Machine-learning estimates for real and hypothetical materials (not first-principles results):

ML-r²SCAN gives Ca₂AuGe₃ (space group #69) a reflectance (dip in reflectance) of 41 %.
ML-r2SCAN+U gives CoGa5Nb18O36 (space group P3) a largest atomic moment of 2.5 μB.
ML-r²SCAN predicts that RbGaSc4O8 (space group F-43m) has an electron Frohlich coupling of 2.2.
ML-r2SCAN+rVV10 predicts that a film of cubic PtAl(110) on α-W(110), coincidence cell 2 has a contact potential of -0.2 eV.
ML-r2SCAN+U+rVV10 gives RbCaMnCl₆ (space group #5) an estimated least direct gap of 0.9 eV.
ML-r²SCAN gives Ce₇Mn₁₅Ge₁₅ (space group #8) an elastic constant (C66) of 59 GPa.
ML-r²SCAN predicts that the (0001) surface of BaGeWO6 (space group P312) (from the bulk band edges) has an electron affinity of 1.4 eV.
ML-r2SCAN+rVV10 predicts that Mn₂Rh (space group #139) has a Young's modulus of 210 GPa.
ML-r²SCAN gives ScZr₂Pd₃ (space group #123) a width of hyperbolic range of 0.00 eV.
ML-r²SCAN gives Na₂MnGe₂S₆ (space group #9) a largest longitudinal g of 143 mV m/N.
ML-r2SCAN with HSE06's shift gives amorphous Sn40In32Si28 oxide (remark: a learned potential made the glass; this method failed a lab check) a refractive index at 633 nm of 1.90.
ML-r²SCAN gives La₆Ce₃Sn₆Rh₂ (space group #160) a Young's modulus of 73 GPa.